Estimates for ideal, clean interfaces

We ran ML-estimated r²SCAN+rVV10 on Ti$_2$Se (010) deposited on Pt$_6$Si$_5$ (001) and found that its interface separation energy is 3.3 J/m^2.

We ran ML-estimated r²SCAN+rVV10 on TiIr$_3$ (110) deposited on Mo$_2$B (001) and found that its interface separation energy is 5.8 J/m^2.

When Ir$_4$Si$_5$ (10$\bar{1}$) deposited on CaZn$_2$As$_2$ (0001) is calculated with ML-estimated r²SCAN+rVV10 (remark: this method failed a lab check: work of separation), the interface separation energy is 1.6 J/m^2.

When Fe (111) deposited on PbS (111) is calculated with ML-estimated r²SCAN+rVV10 (remark: this method failed a lab check: work of separation), the interface separation energy is 1.8 J/m^2.

When V$_2$GaC (10$\bar{1}$0) deposited on TaIrTe$_4$ (001) is calculated with ML-estimated r²SCAN+rVV10, the interface separation energy is 0.8 J/m^2.

We ran ML-estimated r²SCAN+rVV10 on NdHg (110) deposited on Ga (111) and found that its interface separation energy is 1.9 J/m^2.

When Pm-3m ZrIr3(100) on I41/a SrZnF4(001) is calculated with ML-estimated r²SCAN+rVV10 (remark: this method failed a lab check: work of separation), the interface separation energy is 1.8 J/m^2.

When a film of Ce (001) on TiSi (110) is calculated with ML-estimated r²SCAN+rVV10 (remark: this method has passed no lab check, and failed one on pairs that react), the work of interfacial separation per unit area is 2.5 J/m^2.

We ran ML-estimated r²SCAN+rVV10 on Fm-3m LaMg3(100) on Fm-3m SrF2(110) (remark: this method failed a lab check: work of separation) and found that its interface separation energy is 0.6 J/m^2.

We ran ML-estimated r²SCAN+rVV10 on Bi (01$\bar{1}$5) deposited on CdBr$_2$ (0001) (remark: this method failed a lab check: work of separation) and found that its interface separation energy is 0.2 J/m^2.

We ran ML-estimated r²SCAN+rVV10 on NiAl (111) deposited on β-W (111) and found that its interface separation energy is 5.8 J/m^2.

We ran ML-estimated r²SCAN+rVV10 on Au$_2$O$_3$ (010) deposited on Y$_2$S$_3$ (10$\bar{1}$) and found that its interface separation energy is 1.7 J/m^2.